A fitted model's guesses for materials that may not exist.

formula & space group & case & functional & remark & result \\
\hline
Cu$_{2}$Sc$_{2}$(B$_{2}$O$_{5}$)(BO$_{3}$)$_{2}$ & P-1 & - & ML-r²SCAN0 & - & high-frequency dielectric constant ε$_{∞}$ 3.16 \\
interface between Sc$_{3}$Be and a-ZrO$_{2}$, interfacial oxygen 2 nm⁻² & - & - & ML-DFT (r2SCAN) & a learned potential made the glass & ideal work of separation with unrelaxed surfaces 4.84 J m-2 \\
YIn3 on SiGe(001) & - & - & ML-r²SCAN with HSE06 band edges & this method failed a lab check & electron Schottky barrier 0.34 eV \\
cubic Sc$_{2}$O$_{3}$(110)/orthorhombic perovskite GdGaO$_{3}$(100) heterointerface & - & - & ML-r²SCAN+rVV10 with HSE06 band edges & 4f levels left out & VBM of Sc$_{2}$O$_{3}$ relative to GdGaO$_{3}$ 0.57 eV \\
Y$_{10}$RuCd$_{3}$(10-13) & P6$_{3}$/mmc & - & ML-DFT (r2SCAN) & - & E$_{surf}$ 1.11 J m-2 \\
polar orthorhombic ZrO$_{2}$(210)/trigonal Cs$_{2}$PtC$_{2}$(11-20) heterointerface & - & - & ML-r²SCAN+rVV10 with HSE06 band edges & - & VBM of ZrO$_{2}$ relative to Cs$_{2}$PtC$_{2}$ -3.28 eV \\
1L-h-BN/Y(10-10) & - & - & ML-r²SCAN+rVV10 & - & work of separation without relaxation 0.82 J m-2 \\
Sr3AlO4F & I4/mcm & - & ML-DFT (r2SCAN) & - & estimated energy gap 5.13 eV \\
Sr$_{4}$PbO$_{5}$ & I4 & - & ML-DFT (r2SCAN) & without LO-TO splitting & highest-frequency Γ mode without LO–TO splitting 375 cm⁻¹ \\
ZnInAsTe & R3m & substitutional Sn on the In site ($\mathrm{Sn_{In}}$) & ML-r²SCAN+rVV10 with HSE06 band edges & further charges may be stable & (1+/0) donor level above the valence band 1.01 eV \\
amorphous SiO2/HfO2 with an oxide layer of 75% C and 25% Rb & - & - & ML-DFT (r2SCAN) & a learned potential made the glass; this method failed a lab check; the HfO2 is largely crystalline & shift in threshold voltage -1.259 V \\
amorphous Si62Al28P10 oxide & - & - & ML-DFT (r2SCAN) & a learned potential made the glass & ε(0) 4.44 \\
rhombohedral InSe(0001)/hexagonal ZnO(10-10) heterointerface & - & - & ML-r²SCAN+rVV10 with HSE06 band edges & - & VBM of InSe relative to ZnO 0.85 eV \\
LiCo$_{4}$Au$_{3}$Al$_{4}$O$_{12}$ & C2/m & - & ML-hybrid DFT (HSE06) & - & estimated energy gap 2.09 eV \\
interface of In$_{0.375}$Ga$_{0.625}$As$_{0.8125}$Sb$_{0.1875}$ with In$_{0.8125}$Al$_{0.1875}$As$_{0.75}$P$_{0.25}$, strained to GaSb (001) & - & - & ML-HSE06 + SOC & this method failed a lab check & CBM of In$_{0.8125}$Al$_{0.1875}$As$_{0.75}$P$_{0.25}$ relative to In$_{0.375}$Ga$_{0.625}$As$_{0.8125}$Sb$_{0.1875}$ 0.23 eV \\
interface of Ga$_{0.5}$Al$_{0.5}$P with Mg$_{0.9375}$Cd$_{0.0625}$Se, strained to GaAs (001) & - & - & ML-HSE06 + SOC & this method failed a lab check & CBM of Cd$_{0.0625}$Mg$_{0.9375}$Se relative to Al$_{0.5}$Ga$_{0.5}$P 0.31 eV \\
tungsten & Im-3m & dilute solid solution of gallium & ML-DFT (r2SCAN) & - & E$_{sol}$ relative to the pure solute element 0.75 eV \\
CuMnTi$_{2}$O$_{6}$(001) & P2$_{1}$ & - & ML-DFT (r2SCAN) & - & E$_{surf}$ 0.91 J m-2 \\
Nb$_{2}$In$_{2}$Cu$_{8}$GeB$_{2}$ & P4/mmm & - & ML-DFT (r2SCAN) & - & heat of formation -0.06 eV per atom \\
BeGeN$_{2}$ & I-42d & - & ML-DFT (r2SCAN) & without LO-TO splitting & highest-frequency Γ mode without LO–TO splitting 835 cm⁻¹ \\
InMgGaO$_{4}$(11-20) & R3m & - & ML-RPBE & - & E$_{ads}$(C) from RPBE 4.21 eV \\
interface between largely disordered CrHf and a-ZrO$_{2}$, interfacial oxygen 7 nm⁻² & - & - & ML-DFT (r2SCAN) & a learned potential made the glass & ideal work of separation with unrelaxed surfaces 3.82 J m-2 \\
SrTa$_{2}$Si$_{4}$O$_{14}$ & Amm2 & - & ML-DFT (r2SCAN) & - & estimated energy gap 4.46 eV \\
sodium chromate(10-11) & R-3 & - & ML-r²SCAN+U & - & E$_{surf}$ 0.33 J m-2 \\